ML-r²SCAN+rVV10 with HSE06 band edges predicts that Na(110)/BeO(10−10) has an electron barrier of 3.78 eV.
ML-r²SCAN+rVV10 with HSE06 band edges predicts that W(110)/Hf-terminated SrHfO$_3$(101) has an electron barrier of 2.19 eV.
ML-r²SCAN+rVV10 with HSE06 band edges gives In(101)/PbF$_2$(110) an electron barrier of 1.96 eV.
ML-r²SCAN+rVV10 with HSE06 band edges gives Ni(111)/ZnO(10−10) an electron barrier of 0.28 eV.
ML-r²SCAN+rVV10 with HSE06 band edges predicts that K(110) on PbWO4(101) (scheelite structure) has an electron barrier of 0.59 eV.
ML-r²SCAN+rVV10 with HSE06 band edges gives Zr(0001)/PbWO$_4$(001) an electron barrier of 1.13 eV.
ML-r²SCAN+rVV10 with HSE06 band edges predicts that Bi(0001)/LiYF$_4$(112) has an electron barrier of 4.07 eV.
ML-r²SCAN+rVV10 with HSE06 band edges gives Zr(0001) on MgSiN2(100) (β-NaFeO2 structure) an electron barrier of 2.48 eV.
ML-r²SCAN+rVV10 with HSE06 band edges predicts that Cu3Au(111) on Li3PO4(110) (lithiophosphate structure) has an electron barrier of 4.86 eV.
ML-r²SCAN+rVV10 with HSE06 band edges gives Mo(110)/MgTiO$_3$(0001) an electron barrier of 0.64 eV.
ML-r²SCAN+rVV10 with HSE06 band edges predicts that Hf(0001)/MgSiN$_2$(100) has an electron barrier of 2.45 eV.
ML-r²SCAN+rVV10 with HSE06 band edges gives Cu$_3$Au(111)/ScPO$_4$(100) an electron barrier of 2.20 eV.